Every entry in this file is a machine-learned estimate of what the listed functional would return, not a calculated or measured result. Some random noise has been added.

According to surrogate r2SCAN+rVV10, the relaxed work of separation for Ir(111) in contact with B-ended VB2(0001) (aluminium diboride structure) across an interface containing Cl at a coverage of 0.67 ML (remark: this method has passed no lab check, and failed one on pairs that react) equals 1.0 J/m2.
This section concerns C54-type TiSi2(001) coated with Na(110), with N at a coverage of 1.50 ML at the boundary (remark: this method has passed no lab check, and failed one on pairs that react), whose relaxed work of separation in surrogate r2SCAN+rVV10 is 1.2 J/m2.
At the surrogate r2SCAN level, the work of separation (relaxed separated slabs minus the joined interface, per unit area, with the impurity on its preferred side) for Cr(110)/fluorite-type SrF2(111) with 1.1e15 H atoms per square centimetre between film and substrate (remark: not checked against measurements) is 0.1 J/m².
Within the surrogate r2SCAN approximation, the work of adhesion (energy per area to part the interface into relaxed surfaces, leaving the impurity where the energy is lower) for the interface between Ir(111) and Al-ended Ti3AlC2(0001) (312 MAX structure) containing 10.5 atoms/nm² of F (remark: not checked against measurements) takes the value 2.9 J/m2.
The short answer is that the surrogate r2SCAN+rVV10 work of separation (relaxed separated slabs minus the joined interface, per unit area, with the impurity on its preferred side) for the Cr(110)/C-ended WC(0001) (tungsten carbide structure) junction incorporating O at a dose of 9.6e14 cm^-2 (remark: this method has passed no lab check, and failed one on pairs that react) is 2.8 J/m2.
For the Al(001)/rock salt-type LiF(001) junction incorporating Cl at a coverage of 1.00 ML (remark: not checked against measurements), the interfacial work of separation expected from surrogate r2SCAN is 0.01 J/m2.
The entry for the La(111)/rock salt-type TaC(110) stack with Si impurities at 1.3e15 cm⁻² between the layers (remark: not checked against measurements) records the surrogate r2SCAN relaxed work of separation as 3.06 J/m2.
